formula	symmetry	method	width of the hyperbolic region [eV]
hexagonal LaPd15	P-6m2	ML-DFT (r2SCAN)	0.000
La2Zn3InFe2Pt4Rh7	Cm	ML-DFT (r2SCAN)	0.000
tetragonal Nb4GaB	P4/mcc	ML-DFT (r2SCAN)	0.000
tetragonal MgTi6Fe4Au3	I-4m2	ML-DFT (r2SCAN)	0.000
La2Mn7Mg12	P-3	ML-DFT (r2SCAN)	0.000
tetragonal MgAl2Pd	P4/mmm	ML-DFT (r2SCAN)	0.000
tetragonal Hf3Ga2	I4/mmm	ML-DFT (r2SCAN)	0.000
tetragonal TaPd2Fe	I-4m2	ML-DFT (r2SCAN)	0.000
orthorhombic Sr2Mg6Al	Pbam	ML-DFT (r2SCAN)	0.000
rhombohedral Sr2CuGa	R3m	ML-DFT (r2SCAN)	0.000
orthorhombic Lu3ScTa4Sn8	Pnma	ML-DFT (r2SCAN)	0.000
CaAg2Cu2	P4/nmm	ML-DFT (r2SCAN)	0.000
tetragonal Mn3MoIr5W	P4/mmm	ML-DFT (r2SCAN)	0.000
ZnSn2As2	R-3m	ML-r²SCAN+rVV10	0.000
InMo5S8	C2/m	ML-DFT (r2SCAN)	0.002
monoclinic YCuSi2AuC	P2/m	ML-DFT (r2SCAN)	0.000
tetragonal Y5Rh2Cu	I4/mcm	ML-DFT (r2SCAN)	0.000
tetragonal SnRh2AlS4	I-42m	ML-DFT (r2SCAN)	0.029
rhombohedral MgZr4Se8	R-3m	ML-r²SCAN+rVV10	0.581
orthorhombic Ca2Ni3PdSn4	Pmm2	ML-DFT (r2SCAN)	0.000
rhombohedral LaPd2W	R-3m	ML-DFT (r2SCAN)	0.000
tetragonal HgSb4P12	P4/mmm	ML-r²SCAN+rVV10	0.001
tetragonal Ta4ReC4	P4/mbm	ML-DFT (r2SCAN)	0.000
tetragonal Sc2MgRh4In	P4/mmm	ML-DFT (r2SCAN)	0.000
Ca4GeAg	C2/c	ML-DFT (r2SCAN)	0.000
LaTePtIn	P-3m1	ML-DFT (r2SCAN)	0.000
hexagonal MoRh3Ni3	P63/m	ML-DFT (r2SCAN)	0.000
Ca2Y2Ag3Ge5Ir5	Pmmn	ML-DFT (r2SCAN)	0.000
orthorhombic V2RhGa5	Cmcm	ML-DFT (r2SCAN)	0.000
orthorhombic Sc4Re2Ag9MoW	Immm	ML-DFT (r2SCAN)	0.000
Sc4PdY2Zn	R-3m	ML-DFT (r2SCAN)	0.000
orthorhombic Zr2Rh2Ga	Immm	ML-DFT (r2SCAN)	0.000